Estimates for ideal, clean interfaces

Compound & Method & Remark & Work of separation [J/m²] \\
\hline
Nb$_3$Se$_4$(10$\bar{1}$0) (P6$_3$/m) on ZnWO$_4$(010) (P2/c) & ML-r²SCAN+rVV10 & this method failed a lab check: work of separation & 1.01 \\
HfH$_2$(101) (I4/mmm) on Ta$_2$B(211) (I4/mcm) & ML-r²SCAN+rVV10 & - & 3.22 \\
Nb$_4$O$_5$(100) (P4$_2$/nmc) on TlBiTe$_2$(10$\bar{1}$4) (R$\bar{3}$m) & ML-r²SCAN+rVV10 & this method failed a lab check: work of separation & 2.03 \\
ZrRh$_3$(111) (Pm$\bar{3}$m) on AlGaAs$_2$(100) (P$\bar{4}$m2) [zincblende (110)] & ML-r²SCAN+rVV10 & this method failed a lab check: work of separation & 2.82 \\
Cd(10$\bar{1}$0) (P6$_3$/mmc) on BiVO$_4$(110) (C2/c) & ML-r²SCAN+rVV10 & this method failed a lab check: work of separation & 0.62 \\
Fm-3m Rh(111) on Pm-3m ErMg(111) & ML-r²SCAN+rVV10 & - & 4.22 \\
CsCl(110) (Pm$\bar{3}$m) on LaCuOSe(102) (P4/nmm) & ML-r²SCAN+rVV10 & - & 0.55 \\
Ta(110) (Im$\bar{3}$m) on Pt$_3$Si(11$\bar{1}$) (C2/m) & ML-r²SCAN+rVV10 & - & 5.19 \\
Pm-3m YbHg(110) on I4/mmm La2O2Te(101) & ML-r²SCAN+rVV10 & this method failed a lab check: work of separation & 1.06 \\
BaPdS$_2$(010) (Cmcm) on K$_2$PtS$_2$(001) (Immm) & ML-r²SCAN+rVV10 & - & 0.83 \\
LaCu$_2$(10$\bar{1}$1) (P6/mmm) on CaZnF$_4$(001) (I4$_1$/a) & ML-r²SCAN+rVV10 & this method failed a lab check: work of separation & 1.31 \\
Cu$_3$Al(021) (Pmmn) on BaSnO$_3$(100) (Pm$\bar{3}$m) & ML-r²SCAN+rVV10 & this method failed a lab check: work of separation & 1.96 \\
TmIn$_3$(111) (Pm$\bar{3}$m) on BaNbO$_3$(111) (Pm$\bar{3}$m) & ML-r²SCAN+rVV10 & - & 2.3 \\
BaPd(010) (Cmcm) on ScPdSb(110) (F$\bar{4}$3m) & ML-r²SCAN+rVV10 & this method failed a lab check: work of separation & 1.31 \\
CoGe(110) (C2/m) on MgAu(100) (Pm$\bar{3}$m) & ML-r²SCAN+rVV10 & - & 2.45 \\
Al(111) (Fm$\bar{3}$m) on LiGa(111) (Fd$\bar{3}$m) & ML-r²SCAN+rVV10 & - & 1.03 \\
Ir$_4$Si$_5$(001) (P2$_1$/m) on WTe$_2$(001) (Pmn2$_1$) & ML-r²SCAN+rVV10 & - & 1.05 \\
P6/mmm ThIr5(10-10) on P63/mmc Lu(10-10) & ML-r²SCAN+rVV10 & - & 5.51 \\
NiS(02$\bar{2}$1) (R3m) on HfTe$_2$(0001) (P$\bar{3}$m1) & ML-r²SCAN+rVV10 & - & 0.45 \\
LaCuO$_3$(01$\bar{1}$2) (R$\bar{3}$c) on TiTe$_2$(0001) (P$\bar{3}$m1) & ML-r²SCAN+rVV10 & - & 0.57 \\
Fdd2 Y3Ge5(010) on P63/mmc Ta3AlC2(0001) & ML-r²SCAN+rVV10 & - & 3.31 \\
P63/mcm Hf5Ge3(10-10) on P21/c Ca3WO6(010) & ML-r²SCAN+rVV10 & this method failed a lab check: work of separation & 2.57 \\
YZn(111) (Pm$\bar{3}$m) on NbO(100) (Pm$\bar{3}$m) & ML-r²SCAN+rVV10 & - & 3.01 \\
Pa(110) (I4/mmm) on BaTiO$_3$(100) (P4mm) & ML-r²SCAN+rVV10 & this method failed a lab check: work of separation & 2.99 \\